# Machine-learning estimates for materials that may not exist

We ran ML-r²SCAN with HSE06 band edges on interstitial H in Na7US6 in R3 (remark: further charges may be stable) and found that its E(1+/0) - E_VBM is 1.6 eV.

We ran ML-r²SCAN+rVV10 on AgCdGaSe3 in I-42d, #122 (temperature: 300) and found that its isotropic average of the lattice thermal conductivity tensor at room temperature without isotopic disorder (phonon Boltzmann equation, r2SCAN meta-GGA) is 0.8 W/m-K.

When Al0.125Ga0.875As/In0.125Al0.0625Ga0.8125Sb on InP(110) is calculated with ML-HSE06 + spin-orbit coupling (remark: this method failed a lab check), the CBO (In0.125Al0.0625Ga0.8125Sb − Al0.125Ga0.875As) is 0.5 eV.

When Cs2RbAsTe3(11-1) in C2/c, #15 is calculated with ML-r²SCAN+rVV10, the E_surf is 0.2 J/m².

We ran an ML model of a dielectric-dependent hybrid + spin-orbit coupling on the LaScO3/NaTa0.5Nb0.5O3 heterojunction on SrTiO3(001) (remark: this method failed a lab check) and found that its CBO (NaTa0.5Nb0.5O3 − LaScO3) is -2.6 eV.

When the (0001) surface of La3Co26 in P-3m1 is calculated with ML-r2SCAN, the E_surf is 1.6 J/m².

When barium gallate in P6_3, #173 is calculated with ML-HSE06, the formation enthalpy is -2.3 eV/atom.

When Rb48BeP15 in Cm is calculated with ML-r2SCAN, the formation enthalpy is -0.3 eV/atom.